Machine-learning estimates for known or invented materials:

Compound	Symmetry	System	Theory	Formation enthalpy [eV]
SiTi2Te4	P21/c	neutral Si vacancy, Si-rich	ML-r²SCAN+rVV10	0.98
calcium selenide	Fm-3m	neutral Ca vacancy, calcium-rich environment	ML-r²SCAN+U+rVV10	7.29
CuCo7	Fmmm	neutral Co vacancy, cobalt-rich environment	ML-r2SCAN	1.52
tungsten dioxide	R3m	neutral O vacancy, oxygen-rich environment	ML-r²SCAN+D4	4.96
CaLa3MgTeN2	P4/nmm	neutral Mg vacancy, magnesium-rich environment	ML-PBEsol	0.77
BaSiO3	R3m	neutral Ba vacancy, Ba-rich	ML-r2SCAN	10.25
Fe2TiGe	Fm-3m	neutral Fe vacancy, iron-rich environment	ML-r2SCAN	0.26
Sc2Mg5Zn	Amm2	neutral Sc vacancy, Sc-rich	ML-r2SCAN	1.58
arsenic triselenide	P2_1/m	neutral Se vacancy, selenium-rich environment	ML-r2SCAN	1.04
Ge9Co3Sn4	Pm-3m	neutral Ge vacancy, germanium-rich environment	ML-r2SCAN	0.14
TaS2	P-3m1	neutral Ta vacancy, Ta-rich	ML-r²SCAN+rVV10	2.98
GeAs2S5	Pba2	neutral Ge vacancy, germanium-rich environment	ML-r²SCAN+rVV10	1.98